Learned estimates of DFT results for materials that may not exist

With ML-r²SCAN+rVV10, we obtain for Rh(111) on MgAl2O4(001) (spinel structure) (remark: this method failed a lab check) a separation work of 0.99 J/m^2.

Calculations on Nb(110) on rhenium diboride-type ReB₂(101̄0) with ML-r²SCAN+rVV10 (remark: this method failed a lab check) yield a separation work of 5.48 J/m^2.

Calculations on Ni(111) on Nb-terminated aluminium diboride-type NbB₂(0001) with ML-r²SCAN+rVV10 (remark: this method failed a lab check) yield a separation work of 5.42 J/m^2.

Calculations on AgMg(110) on K-terminated cubic perovskite-type KMgF₃(001) with ML-r²SCAN+rVV10 (remark: this method failed a lab check) yield a separation work of 0.32 J/m^2.

With ML-r²SCAN+rVV10, we obtain for Rh(111) on Hf-terminated aluminium diboride-type HfB₂(0001) (remark: this method failed a lab check) a separation work of 6.14 J/m^2.

Calculations on Sr(111) on orthorhombic perovskite-type LaInO₃(010) with ML-r²SCAN+rVV10 (remark: this method failed a lab check) yield a separation work of 2.84 J/m^2.

Calculations on Na(110) on B-terminated aluminium diboride-type TaB₂(0001) with ML-r²SCAN+rVV10 (remark: this method failed a lab check) yield a separation work of 1.92 J/m^2.

With ML-r²SCAN+rVV10, we obtain for Tl(0001) on TiAl-terminated antiperovskite-type Ti₃AlC(001) (remark: this method failed a lab check) a separation work of 1.49 J/m^2.

With ML-r²SCAN+rVV10, we obtain for Rh(001) on ilmenite-type ZnTiO₃(101̄4) (remark: this method failed a lab check) a separation work of 1.62 J/m^2.

With ML-r²SCAN+rVV10, we obtain for Ba(110) on SrMoO4(001) (scheelite structure) (remark: this method failed a lab check) a separation work of 1.01 J/m^2.

Calculations on Sc(0001) on lithium niobate-type LiTaO₃(101̄0) with ML-r²SCAN+rVV10 (remark: this method failed a lab check) yield a separation work of 2.51 J/m^2.

Calculations on Cr(110) on anti-anatase-type Mo₂N(001) with ML-r²SCAN+rVV10 (remark: this method failed a lab check) yield a separation work of 3.82 J/m^2.

With ML-r²SCAN+rVV10, we obtain for Sn(100) on B-ended W2B(001) (CuAl2 structure) (remark: this method failed a lab check) a separation work of 1.76 J/m^2.

With ML-r²SCAN+rVV10, we obtain for Cu₃Au(111) on rock salt-type TiN(001) (remark: this method failed a lab check) a separation work of 1.81 J/m^2.

Calculations on Ca(111) on fluorite-type CeO₂(110) with ML-r²SCAN+rVV10 (remark: this method failed a lab check) yield a separation work of 2.51 J/m^2.

Calculations on Ca(111) on MnP-type IrSi(011) with ML-r²SCAN+rVV10 (remark: this method failed a lab check) yield a separation work of 2.79 J/m^2.

Calculations on Pb(111) on anti-anatase-type Mo₂N(100) with ML-r²SCAN+rVV10 (remark: this method failed a lab check) yield a separation work of 1.75 J/m^2.

Calculations on Pd(001) on ZnTiO3(0001) (ilmenite structure) with ML-r²SCAN+rVV10 (remark: this method failed a lab check) yield a separation work of 1.31 J/m^2.

Calculations on Ta(110) on La-terminated X1 oxyorthosilicate-type La₂SiO₅(010) with ML-r²SCAN+rVV10 (remark: this method failed a lab check) yield a separation work of 1.49 J/m^2.

With ML-r²SCAN+rVV10, we obtain for La(111) on B-terminated aluminium diboride-type TiB₂(0001) (remark: this method failed a lab check) a separation work of 4.55 J/m^2.

With ML-r²SCAN+rVV10, we obtain for CuAu(101) on rock salt-type KCl(110) (remark: this method failed a lab check) a separation work of 0.45 J/m^2.

Calculations on Co(0001) on Ta-ended TaB2(0001) (aluminium diboride structure) with ML-r²SCAN+rVV10 (remark: this method failed a lab check) yield a separation work of 5.38 J/m^2.

Calculations on Zn(0001) on rutile-type SnO₂(101) with ML-r²SCAN+rVV10 (remark: this method failed a lab check) yield a separation work of 1.15 J/m^2.

Calculations on Os(0001) on C40-type TaSi₂(101̄1) with ML-r²SCAN+rVV10 (remark: this method failed a lab check) yield a separation work of 4.49 J/m^2.